Estimates from a network trained on simulations for real and hypothetical materials:

Compound; Space group; Case; Functional; E_f (close antisite pair) [eV]
orthorhombic InSb(P2O7)2; Pna2_1, No. 33; single In ↔ Sb site swap, charge: 0; ML-r²SCAN; 1.4
orthorhombic Sr9Sc10Zn6Ge14; Immm, No. 71; single Sc ↔ Ge site swap, charge: 0; ML-r²SCAN; 2.5
monoclinic Er2TeSi; P2_1/m, No. 11; single Te ↔ Si site swap, charge: 0; ML-r²SCAN; 1.2
monoclinic LiHf2TiSe6; Pm, No. 6; single Hf ↔ Ti site swap, charge: 0; ML-r2SCAN+rVV10; -0.1
cubic CoSi2; Fm-3m, No. 225; single Co ↔ Si site swap, charge: 0; ML-r²SCAN; 2.6
hexagonal Zr5CaSb3; P6_3/mcm, No. 193; single Ca ↔ Sb site swap, charge: 0; ML-r²SCAN; 2.5
triclinic H3C6NClF5; P1, No. 1; single C ↔ H site swap, charge: 0; ML-r²SCAN; 1.6
GaAlN2; I-42d; Al and Ga on each other's sites, charge: 0; ML-r²SCAN; 0.1
hexagonal Sn15Cr; P-6m2, No. 187; single Cr ↔ Sn site swap, charge: 0; ML-r²SCAN; 1.5
triclinic Mg2CdCu3B2C15; P-1, No. 2; single B ↔ Cd site swap, charge: 0; ML-r²SCAN; 3.5
trigonal CaSrZnF6; P-31c, No. 163; single Sr ↔ Zn site swap, charge: 0; ML-r²SCAN; 1.5
In7ScO12; C2/c; Sc and In on each other's sites, charge: 0; ML-r²SCAN; 0.0
orthorhombic NiV2O6; Pbcn, No. 60; single V ↔ Ni site swap, charge: 0; ML-r²SCAN; 1.8
tetragonal Hf2Pt3Ag; P4mm, No. 99; single Ag ↔ Hf site swap, charge: 0; ML-r²SCAN; 1.8
tetragonal AlGaP4O11; I4_1cd, No. 110; single Al ↔ P site swap, charge: 0; ML-r2SCAN+rVV10; 2.1
cubic LaNi2; Fd-3m, No. 227; single La ↔ Ni site swap, charge: 0; ML-r²SCAN; 2.4
Sr2LaInRh5W; R-3m; In and La on each other's sites, charge: 0; ML-r²SCAN; 1.3
AcY3O6; Ia-3; Ac and Y on each other's sites, charge: 0; ML-r²SCAN; 0.0
Sb3AlN4; P-43m; Al and Sb on each other's sites, charge: 0; ML-r²SCAN; 1.8
hexagonal Mo2O3S; P-6m2, No. 187; single S ↔ O site swap, charge: 0; ML-r2SCAN+rVV10; 1.0
YAuO3; P63cm; Au and Y on each other's sites, charge: 0; ML-r²SCAN; 3.3
Te3YIr8; R3m; Te and Y on each other's sites, charge: 0; ML-r²SCAN; 1.2
tetragonal NdPd2Ge2; I4/mmm, No. 139; single Pd ↔ Ge site swap, charge: 0; ML-r²SCAN; 1.4
hexagonal Mn5Si3; P6_3/mcm, No. 193; single Si ↔ Mn site swap, charge: 0; ML-r²SCAN; 2.4
hexagonal Ho6PtBi2; P-62m, No. 189; single Ho ↔ Pt site swap, charge: 0; ML-r²SCAN; 3.3
cubic LaFe; Pm-3m, No. 221; single Fe ↔ La site swap, charge: 0; ML-r²SCAN; 2.8
cubic Ta2VOs; Fm-3m, No. 225; single Ta ↔ Os site swap, charge: 0; ML-r²SCAN; 0.8
cubic Co8LiTe8; Fm-3m, No. 225; single Co ↔ Li site swap, charge: 0; ML-r²SCAN; 1.2
tetragonal NaAmW2O8; I-4, No. 82; single Na ↔ W site swap, charge: 0; ML-r²SCAN; 4.3
Ga5Sn3As; P63/mmc; Sn and As on each other's sites, charge: 0; ML-r²SCAN; 0.5
RhIrSb2S2; P21; Ir and S on each other's sites, charge: 0; ML-r2SCAN+rVV10; 4.0
cubic Co2USi; Fm-3m, No. 225; single Si ↔ U site swap, charge: 0; ML-r²SCAN; 2.3